Estimated by a model fitted to DFT

{"compound": "hexagonal Nb₂GaC(0001) with a cubic TaC(100) overlayer", "method": "estimated r2SCAN+rVV10", "work of separation [J/m^2]": 4}
{"compound": "Zr(0001) on NbSi2(0001) (C40 structure)", "method": "estimated r2SCAN+rVV10", "remark": "this method has passed no lab check, and failed one on pairs that react", "work of separation [J/m^2]": 4.2}
{"compound": "C15 PrPt₂(100) with a tetragonal Pd₄S(110) overlayer", "method": "estimated r2SCAN+rVV10", "work of separation [J/m^2]": 3.6}
{"compound": "F-43m AlAs(110) on Cmc21 HfGeTe4(010)", "method": "estimated r2SCAN+rVV10", "work of separation [J/m^2]": 0.4}
{"compound": "P63/mmc Dy(10-11) on Pmc21 AlInN2(010) [wurtzite (10-10)]", "method": "estimated r2SCAN+rVV10", "remark": "this method failed a lab check: work of separation", "work of separation [J/m^2]": 3.2}
{"compound": "orthorhombic RbO(011) with a cubic LaZn(110) overlayer", "method": "estimated r2SCAN+rVV10", "remark": "this method failed a lab check: work of separation", "work of separation [J/m^2]": 0.6}
{"compound": "rhombohedral InSe(0001) with a rhombohedral PdCoO₂(011̄5) overlayer", "method": "estimated r2SCAN+rVV10", "remark": "this method failed a lab check: work of separation", "work of separation [J/m^2]": 1.1}
{"compound": "P21/m ZrTe3(10-1) on Fm-3m Rh(110)", "method": "estimated r2SCAN+rVV10", "work of separation [J/m^2]": 2.8}
{"compound": "cubic Ir(100) with a cubic MgPd(100) overlayer", "method": "estimated r2SCAN+rVV10", "work of separation [J/m^2]": 4.2}
{"compound": "trigonal Pr₂O₂Se(0001) with a cubic Laves phase YRh₂(111) overlayer", "method": "estimated r2SCAN+rVV10", "remark": "this method failed a lab check: work of separation", "work of separation [J/m^2]": 1.7}
{"compound": "trigonal HfSe₂(0001) with a face-centered cubic Ni(100) overlayer", "method": "estimated r2SCAN+rVV10", "remark": "this method failed a lab check: work of separation", "work of separation [J/m^2]": 1.4}
{"compound": "thortveitite-type Lu₂Si₂O₇(110) with a cubic ZrRu(110) overlayer", "method": "estimated r2SCAN+rVV10", "remark": "this method failed a lab check: work of separation", "work of separation [J/m^2]": 1.4}
{"compound": "Cmcm AgCuS(100) on P42/mnm SnO2(110)", "method": "estimated r2SCAN+rVV10", "work of separation [J/m^2]": 0.9}
{"compound": "hexagonal LaCu₂(0001) with a hexagonal VB₂(101̄1) overlayer", "method": "estimated r2SCAN+rVV10", "work of separation [J/m^2]": 2.7}
{"compound": "trigonal MgCl₂(0001) with a hexagonal GaN(0001)B overlayer", "method": "estimated r2SCAN+rVV10", "work of separation [J/m^2]": 0.2}
{"compound": "Cu3Au-type VIr₃(110) with a cubic Cu₃Au(100) overlayer", "method": "estimated r2SCAN+rVV10", "work of separation [J/m^2]": 4.1}
{"compound": "P63/mmc WB2(0001) on R-3c LaAlO3(11-20)", "method": "estimated r2SCAN+rVV10", "remark": "this method failed a lab check: work of separation", "work of separation [J/m^2]": 1.9}
{"compound": "orthorhombic SiS₂(010) with a hexagonal CuAlO₂(101̄0) overlayer", "method": "estimated r2SCAN+rVV10", "work of separation [J/m^2]": 0.2}
{"compound": "hexagonal LiPd(101̄0) with a cubic LaMg₂(100) overlayer", "method": "estimated r2SCAN+rVV10", "work of separation [J/m^2]": 2.8}
{"compound": "tetragonal Ta₅Ge₃(110) with a B2 TbZn(111) overlayer", "method": "estimated r2SCAN+rVV10", "work of separation [J/m^2]": 3.4}
{"compound": "orthorhombic BaCl₂(100) with an α-W(110) overlayer", "method": "estimated r2SCAN+rVV10", "remark": "this method failed a lab check: work of separation", "work of separation [J/m^2]": 0.8}
{"compound": "rhombohedral LaCuO₂(011̄2) with a hexagonal Hf(101̄0) overlayer", "method": "estimated r2SCAN+rVV10", "remark": "this method failed a lab check: work of separation", "work of separation [J/m^2]": 2.5}
{"compound": "tetragonal AgGaS₂(103) with a face-centered cubic Ag(110) overlayer", "method": "estimated r2SCAN+rVV10", "remark": "this method failed a lab check: work of separation", "work of separation [J/m^2]": 1.1}
{"compound": "cubic HfB₁₂(110) with a MAX-phase V₂GaC(0001) overlayer", "method": "estimated r2SCAN+rVV10", "work of separation [J/m^2]": 5.2}
{"compound": "rhombohedral GeTe(112̄0) with an orthorhombic SiSe₂(010) overlayer", "method": "estimated r2SCAN+rVV10", "work of separation [J/m^2]": 0.2}
{"compound": "P63/mmc V2AlC(10-10) on P4/mmm FePt(100)", "method": "estimated r2SCAN+rVV10", "work of separation [J/m^2]": 3.3}
{"compound": "rhombohedral BiFeO₃(112̄0) with a face-centered cubic Ag(111) overlayer", "method": "estimated r2SCAN+rVV10", "remark": "this method failed a lab check: work of separation", "work of separation [J/m^2]": 0.9}
{"compound": "P63/mmc NiAs(10-11) on I4/mmm Th2N2Te(101)", "method": "estimated r2SCAN+rVV10", "remark": "this method failed a lab check: work of separation", "work of separation [J/m^2]": 1.5}
{"compound": "post-perovskite CaPtO₃(010) with an orthorhombic WP₂(021) overlayer", "method": "estimated r2SCAN+rVV10", "remark": "this method failed a lab check: work of separation", "work of separation [J/m^2]": 2.8}
{"compound": "B2 SmRh(110) with a tetragonal NbP(101) overlayer", "method": "estimated r2SCAN+rVV10", "work of separation [J/m^2]": 3.1}
{"compound": "tetragonal Zr₃GeO₈(001) with a hexagonal Ta₅N₆(101̄0) overlayer", "method": "estimated r2SCAN+rVV10", "remark": "this method failed a lab check: work of separation", "work of separation [J/m^2]": 2.8}
{"compound": "cubic CoGa(110) with a monoclinic Nb₂Se₃(101̄) overlayer", "method": "estimated r2SCAN+rVV10", "work of separation [J/m^2]": 1}